Neural-network predictions for materials that may not exist (not first-principles results):

ML-r2SCAN+rVV10 predicts that PaI2Cl2F (I4/m) has a CBM effective mass of 23.5 m0.

ML-HSE06 + spin-orbit coupling gives the Al$_{0.125}$Ga$_{0.875}$As/Al$_{0.5625}$Ga$_{0.4375}$As heterojunction grown on In$_{0.25}$Ga$_{0.75}$As(001) (remark: this method failed a lab check) a band offset VBM(Al$_{0.125}$Ga$_{0.875}$As) − VBM(Al$_{0.5625}$Ga$_{0.4375}$As) of 0.26 eV.

ML-r2SCAN+U predicts that monoclinic MoO$_6$Y$_2$ (C2, #5) has a bulk elastic modulus of 124 GPa.

ML-r2SCAN+rVV10 predicts that a neutral $\mathrm{v_{S}}$ center in monoclinic Ac$_2$BiNa$_3$S$_6$ (C2/m, #12) (at the S-rich extreme) has an E$_{form}$ of 3.65 eV.

ML-r2SCAN+rVV10 predicts that a (110)-oriented surface of monoclinic Ge$_5$Te$_6$ (C2/m, #12) has a workfunction of 4.88 eV.

ML-r2SCAN+rVV10 gives triclinic Br$_3$Cl$_6$F$_3$HSb (P$\bar{1}$, #2) a ΔE$_f$ of -0.90 eV/atom.

ML-DFT-r2SCAN gives a-Si-Y-Ti-La-O-N (cation ratio Si:Y:Ti:La = 51:33:10:6, N/(N+O) = 0.31) (remark: a learned potential made the glass) a formation energy E$_f$ of -2.67 eV/atom.

ML-DFT-r2SCAN predicts that CaNi4Sn (F-43m) has an estimated bandgap energy of 0.00 eV.

ML-DFT-r2SCAN predicts that O2Pd2As (C2/c) has a ρ(300 K) of 36.1 μΩ-cm.

ML-r2SCAN+rVV10 with HSE06 band edges gives cubic Ir(110)/hexagonal SrP(10$\bar{1}$0) (remark: this method failed a lab check) a Schottky barrier height for electrons of 0.47 eV.

ML-DFT-r2SCAN predicts that a (100)-oriented surface of tetragonal As$_8$Pd$_{21}$ (I4$_1$/a, #88) has a workfunction of 4.79 eV.

ML-DFT-r2SCAN predicts that the (110) surface of ScZrGe2 (I41md) has a surface energy σ of 1.19 J/m^2.

ML-DFT-r2SCAN gives a neutral $\mathrm{v_{Sc}}$ center in tetragonal Pd$_3$Sc (I4/mmm, #139) (at the Sc-rich extreme) an E$_{form}$ of 4.62 eV.

an ML model of a learned potential gives amorphous Al38Si36Ta26 oxide a volumetric mass density of 3.80 g cm⁻³.

ML-DFT-HSE06 gives triclinic C$_{11}$H$_{15}$LaO$_{10}$ (P$\bar{1}$, #2) a static dielectric constant of 4.83.

ML-r2SCAN+rVV10 gives amorphous silicon hafnium oxide (Hf/(Si+Hf) = 0.3) (remark: a learned potential made the glass) a ΔE$_f$ of -3.15 eV/atom.

ML-r2SCAN+U and HSE06 predicts that monoclinic F$_6$Na$_2$V (C2/m, #12) has an electronic contribution to the dielectric constant of 2.12.

ML-r2SCAN+rVV10 gives rhombohedral C$_{17}$H$_{16}$Ta$_2$O$_4$ (R$\bar{3}$, #148) a m$_h$ of 10.8 m0.

ML-DFT-r2SCAN predicts that CaMg on amorphous Al2O3 with 2 O/nm² between them (remark: a learned potential made the glass; this method failed a lab check) has a metal gate effective work function of 3.24 eV.

ML-r2SCAN+rVV10 gives amorphous Zn40Co32Ti28 oxide (remark: a learned potential made the glass) a volumetric mass density of 5.04 g cm⁻³.

ML-HSEsol predicts that triclinic As$_5$Cd$_2$GaGe$_2$SZn (P1, #1) has an electronic contribution to the dielectric constant of 10.4.

ML-DFT-r2SCAN predicts that BaLaMgNbO6 (I-4) has a m$_h$ of 2.68 m0.

ML-r2SCAN with HSE06's shift gives a-YZrSiO$_x$ (Y:Zr:Si = 79:11:10) (remark: a learned potential made the glass; this method failed a lab check) an estimated optical band gap E$_g$ from the Tauc plot of 5.40 eV.

ML-r2SCAN+rVV10 predicts that the (011) surface of Cd3Zn2TeSe4 (Imm2) has an ionization energy of 5.76 eV.

ML-r2SCAN+rVV10 predicts that Cr(110) on B-ended Ta2B(001) (CuAl2 structure) (remark: this method failed a lab check) has a W$_{sep}$ of 4.84 J/m^2.

ML-r2SCAN+rVV10 gives a-Ge–As–Se (43 at.% Ge, 16 at.% As and 41 at.% Se) (remark: a learned potential made the glass) a Young modulus of 31.9 GPa.

ML-DFT-r2SCAN predicts that a (10$\bar{1}$3)-oriented surface of hexagonal Cu$_9$In$_2$Y (P6$_3$/mmc, #194) has a surface energy σ of 1.41 J/m^2.

ML-DFT-HSE06 gives a $\mathrm{Pd_{Ti}}$ center in orthorhombic Ba$_6$Ca$_{12}$Hf$_2$O$_{24}$Ti (Cmc2$_1$, #36) (remark: further charges may be stable) a trap level E$_t$ − E$_v$ (+1/0) of 0.83 eV.

ML-r2SCAN+rVV10 predicts that monoclinic C$_{15}$H$_{14}$O$_7$ (P2$_1$, #4) has a CBM effective mass of 9.4 m0.

ML-DFT-r2SCAN predicts that FrCsLa2Y2F14 (P21/c) has an estimated bandgap energy of 7.19 eV.

ML-DFT-r2SCAN predicts that ZnGa4P4O (R3m) has a bulk elastic modulus of 94 GPa.

ML-DFT-r2SCAN gives a neutral $\mathrm{v_{Ge}}$ center in monoclinic Ga$_3$GeNb$_2$ (C2/m, #12) (at the Ge-rich extreme) an E$_{form}$ of 1.53 eV.